| crystal | symmetry | functional | conduction spin splitting [meV] |
|---|---|---|---|
| Sn₂Rb₂Te₃ | I2₁3 | ML-r2SCAN+SOC | 26 |
| Sc₂SrF₈ | C2 | ML-r2SCAN+SOC | 2 |
| Tl₂Ge₂Se₅ | C2/c | ML-r2SCAN+SOC | 0 |
| Ba₄V₂O₂₁Se₆ | Fdd2 | ML-r2SCAN+SOC | 0 |
| CsNa₃Rb₂F₆ | C2/m | ML-r2SCAN+SOC | 0 |
| Sr₂SnSe₂Te | Cmc2₁ | ML-r2SCAN+SOC | 11 |
| GaSb3O6 | P21 | ML-r2SCAN+SOC | 13 |
| LaKO₂ | R3̄m | ML-r2SCAN+SOC | 0 |